Compound & Space group & System & Functional & Remark & Result \\
\hline
SrPd5Ag7 & Imm2 & - & ML-r2SCAN meta-GGA & - & predicted band gap E_g 0.00 eV \\
MgTiO3 & R-3 & (01-12) surface & ML-r2SCAN+rVV10 & - & ionisation energy 6.66 eV \\
KLaTe2 & R-3m & Ti on La's site & ML-DD-RSH-CAM & further charges may be stable & donor level (+1/0) above E_v 0.62 eV \\
PbTmCo4O7 & P1 & - & ML-r2SCAN+U+rVV10 & - & shear elastic modulus 31.4 GPa \\
Zr12Al5C16O2 & P-3m1 & (11-20) surface plane & ML-r2SCAN meta-GGA & - & E_surf 2.54 J m-2 \\
amorphous Na59B41 oxynitride with 32% N & - & - & ML-r2SCAN+rVV10 & a learned potential made the glass & E_form -1.85 eV/atom \\
Sb on amorphous Al2O3 & - & - & ML-r2SCAN meta-GGA & a learned potential made the glass; this method failed a lab check & effective work function (EWF) 4.48 eV \\
CrCo2Ag6F16 & P-6m2 & - & ML-HSE06 hybrid DFT & - & predicted band gap E_g 0.04 eV \\
Yb3SnN & Cmcm & - & ML-GGA-PBEsol & - & room-temperature resistivity 39.7 μΩ-cm \\
AgGa3Si2S2 & P-4m2 & (114) surface plane & ML-r2SCAN meta-GGA & - & ionisation energy 5.26 eV \\
a-P0.5Si0.5O1.64N0.41/GaN stack & - & - & ML-r2SCAN with hybrid band edges & a learned potential made the glass; this method failed a lab check & ΔE_c (barrier for electrons) 4.09 eV \\
Al3ZnGaAs2S8 & P-1 & - & ML-r2SCAN meta-GGA & - & incompressibility 26.5 GPa \\
Gd(OH)2Br & P21/m & - & ML-r2SCAN+rVV10 & - & predicted band gap E_g 3.96 eV \\
H-terminated diamond(110) covered by WIr & - & - & ML-r2SCAN with HSE06 band edges & this method failed a lab check & Φ_Bn 4.91 eV \\
Sc8ZrSi2N6 & R-3 & (2-1-13) surface plane & ML-r2SCAN meta-GGA & - & E_surf 1.46 J m-2 \\
amorphous Ga46As4Te41Se9 & - & - & an ML model of a learned potential & - & density 4.96 g/cm³ \\